1. glassy Se0.5S0.4As0.1: ML-hybrid DFT (HSE06) (remark: a learned potential made the glass) predicted gap without tail states 2.51 eV
2. amorphous Sb17As8Te35Ga40: ML-hybrid DFT (HSE06) (remark: a learned potential made the glass) predicted gap without tail states 1.59 eV
3. amorphous Si58Sc35Ti7 oxynitride with 17% N: ML-DFT (r2SCAN) (remark: a learned potential made the glass) predicted gap with tail states 2.76 eV
4. amorphous As36Ge24Te40: ML-r2SCAN+D3 (remark: a learned potential made the glass) predicted gap without tail states 1.05 eV
5. glassy Ga78Se22: ML-hybrid DFT (HSE06) (remark: a learned potential made the glass) predicted gap without tail states 1.96 eV
6. amorphous Ti60Ta21Fe19 oxide: ML-DFT (r2SCAN) (remark: a learned potential made the glass) predicted gap with tail states 2.77 eV
7. amorphous Ge24Sb27Se31Te18: ML-r2SCAN+D3 (remark: a learned potential made the glass) predicted gap without tail states 1.14 eV
8. amorphous La46Si43Sc11 oxide: ML-DFT (r2SCAN) (remark: a learned potential made the glass) predicted gap with tail states 4.50 eV
9. glassy Ge14Se73Si13: ML-hybrid DFT (HSE06) (remark: a learned potential made the glass) predicted gap without tail states 2.50 eV
10. glassy As29Ge17Se38Te16: ML-r2SCAN+D3 (remark: a learned potential made the glass) predicted gap without tail states 1.40 eV
11. glassy As61Te39: ML-hybrid DFT (HSE06) (remark: a learned potential made the glass) predicted gap without tail states 1.39 eV
12. glassy As42S58: ML-r2SCAN+D3 (remark: a learned potential made the glass) predicted gap without tail states 2.08 eV
13. glassy Al0.46Si0.37Ta0.17O1.855: ML-DFT (r2SCAN) (remark: a learned potential made the glass) predicted gap with tail states 3.87 eV
14. glassy As29Ga51Ge20: ML-hybrid DFT (HSE06) (remark: a learned potential made the glass) predicted gap without tail states 1.84 eV
15. glassy Al24Ge13S28Te35: ML-hybrid DFT (HSE06) (remark: a learned potential made the glass) predicted gap without tail states 1.93 eV
16. glassy Ge0.68Al0.26Sr0.06O1.81: ML-hybrid DFT (HSE06) (remark: a learned potential made the glass) predicted gap with tail states 4.71 eV